cobalt aluminide (110) bonded to brookite-structured titanium dioxide (110) was studied in ML-r²SCAN+rVV10 (remark: this method failed a lab check), where its interfacial cleavage energy equals 1.2 J/m2.
Within ML-r²SCAN on a learned potential's paths, Si migration by the interstitial mechanism in ReSi2 [P6422] (path: the easiest) is found to have a migration barrier E_m of 0.7 eV.
AgCe2Al5O10H2 [R-3m] was studied in ML-DFT (r2SCAN), where its incompressibility equals 168 GPa.
Within ML-r²SCAN+rVV10 with HSE06 band edges, the cubic lithium fluoride (100)/rhombohedral KNdS2(10-14) heterointerface (remark: 4f levels left out) is found to have a valence-band offset (LiF minus KNdS2) of -4.6 eV.
A (3 1 1) slab of Nd7S6I9 [P2/c] (from the bulk band edges) was studied in ML-r²SCAN+rVV10 (remark: 4f levels left out), where its VBM depth below vacuum equals 6.1 eV.
Bi4AsSe7 [P-3m1] was studied in ML-DFT (r2SCAN), where its modulus of elasticity in shear equals 14 GPa.
Within ML-HSE06 + spin-orbit coupling, InAsSb (18.75% Sb)/InGaSb (18.75% In) grown on GaSb(001) (remark: this method failed a lab check) is found to have a conduction-band offset (In0.1875Ga0.8125Sb minus InAs0.8125Sb0.1875) of 0.8 eV.
amorphous Fe89B8C3 was studied in ML-DFT (r2SCAN) (remark: a learned potential made the glass; the modulus is about 15% above a fully relaxed glass's), where its Young modulus equals 155 GPa.